Surrogate-model predictions for known or invented materials (not calculations)

A Mg substitutional on Cu in tetragonal As2 Cu1 Ga3 Se2 (P4̄m2) was studied in ML-HSE (remark: further charges may be stable), where its trap depth Ec − Et (0/+) equals 0.01 eV.
amorphous Si90P5Ba5 oxide was studied in ML-r2SCAN with HSE06's shift (remark: a learned potential made the glass; this method failed a lab check), where its refractive index (633 nm) equals 1.483.
Ba2BeFe9BAs6 (I422) was studied in ML-r²SCAN, where its ħω_p,min equals 0.90 eV.
cubic Ti2 W1 (Fd3̄m) was studied in ML-r²SCAN, where its bare Drude plasma energy equals 2.77 eV.
Within ML-r2SCAN+rVV10 and r2SCAN, RbCdCl3 (P63/mmc) is found to have a position of the strongest infrared absorption band of 181 cm⁻¹.
Within ML-r²SCAN, orthorhombic Al5 Ca10 Li6 Mg9 Ti20 (Pmmm) is found to have an imaginary part of the interband dielectric function at 0.75 eV of 41.1.
monoclinic K3 Nb2 Se11 (P2₁/c) was studied in ML-r2SCAN + SOC, where its r²SCAN bandgap including SOC equals 1.21 eV.
Within ML-r2SCAN+U, orthorhombic Be1 Fe1 Mg2 O4 (Imma) is found to have a ferromagnetic stabilization energy relative to the lowest competing magnetic order of -14 meV per magnetic atom.
tetragonal Al1 Mg3 N3 (P4/mmm) (calculated at 300 K) was studied in ML-r²SCAN, where its lattice contribution to the thermal diffusivity equals 5.4 mm²/s.
triclinic Bi1 Cu2 In1 O4 (P1) was studied in ML-r2SCAN+U, where its lattice vibrational free energy at 298 K equals 9 meV/atom.
Within ML-r²SCAN, Ce5Mg8Ge8 (C2/m) is found to have a volume magnetization μ0M of 0.127 T.
trigonal K2 O4 Ti1 (P3̄) (calculated at 300 K) was studied in ML-r²SCAN, where its lattice contribution to the thermal diffusivity equals 0.74 mm²/s.
Within ML-r²SCAN, EuLu3Nb4O16 (R-3m) (at 300 K) is found to have a heat-capacity-weighted anharmonic linewidth-to-frequency ratio in percent of 3.55.
Within ML-r²SCAN, hexagonal La1 Pd2 Te1 (P6̄m2) is found to have a ħω_p,min of 2.14 eV.
Within ML-HSE06 + SOC, the junction between In₀.₂₅Ga₀.₇₅As₀.₄₃₇₅P₀.₅₆₂₅ and Si, (001) orientation, at the in-plane lattice constant of GaAs is found to have an estimated band gap Eg of the first layer of 1.55 eV.
orthorhombic Pd2 Sr3 Zn9 (Immm) was studied in ML-r²SCAN, where its optical reflectivity R at 650 nm equals 70.2 %.